Learned estimates of DFT results for real and hypothetical materials (not simulated directly).

compound, functional, remark, mass density [g/cc]
a-Si0.74Al0.14B0.12O1.87, ML-r2SCAN+rVV10, a learned potential made the glass, 2.22
a-Sb0.5Ga0.5, ML-r2SCAN+rVV10, a learned potential made the glass, 5.72
amorphous B66La27Si7 oxide, ML-r2SCAN+rVV10, a learned potential made the glass, 3.73
amorphous Fe0.36Co0.35B0.29 alloy, ML-r²SCAN, a learned potential made the glass, 7.63
a-Y0.79Mg0.15Ga0.06O1.425, ML-r2SCAN+rVV10, a learned potential made the glass, 4.90
amorphous Hf39Ge37Nb15Si9 oxide, ML-r2SCAN+rVV10, a learned potential made the glass, 5.82
a-Sb0.07S0.93, ML-r2SCAN+rVV10, a learned potential made the glass, 2.31
a-Al0.28Ge0.47Te0.07Se0.18, ML-r2SCAN+rVV10, a learned potential made the glass, 4.54
a-Si0.8W0.12B0.08O2.08, ML-r2SCAN+rVV10, a learned potential made the glass, 2.76
amorphous Si68Ti14Al12B6 oxide, ML-r2SCAN+rVV10, a learned potential made the glass, 2.39
a-Si0.7Zn0.23Zr0.07O1.77, ML-r2SCAN+rVV10, a learned potential made the glass, 2.90
a-Zn0.39W0.31Si0.3O1.92, ML-r2SCAN+rVV10, a learned potential made the glass, 4.75
amorphous W0.44Al0.37Ni0.11Mo0.08 alloy, ML-r²SCAN, a learned potential made the glass, 11.60
"a-SiHfOxNy (Si:Hf = 72:28, O:N = 50:50)", ML-r2SCAN+rVV10, a learned potential made the glass, 4.83
a-Sn0.52In0.3Al0.11Ga0.07O1.76, ML-r2SCAN+rVV10, a learned potential made the glass, 6.34
a-Ti0.38As0.23Se0.39, ML-r2SCAN+rVV10, a learned potential made the glass, 4.69
amorphous B77Si23 oxide, ML-r2SCAN+rVV10, a learned potential made the glass, 2.05
a-Ge0.37Sb0.13Te0.39Se0.11, ML-r2SCAN+rVV10, a learned potential made the glass, 5.48
a-Y0.5Ta0.5O2, ML-r2SCAN+rVV10, a learned potential made the glass, 6.91
amorphous Fe35P32B33, ML-r²SCAN, a learned potential made the glass, 5.39
amorphous Zr57Si34Hf9 oxide, ML-r2SCAN+rVV10, a learned potential made the glass, 4.72
a-Si0.5Hf0.41La0.09O1.955, ML-r2SCAN+rVV10, a learned potential made the glass, 5.39
amorphous In54Lu34Sn12 oxide, ML-r2SCAN+rVV10, a learned potential made the glass, 7.71
a-In0.58Ga0.32Zn0.1O1.45, ML-r2SCAN+rVV10, a learned potential made the glass, 6.30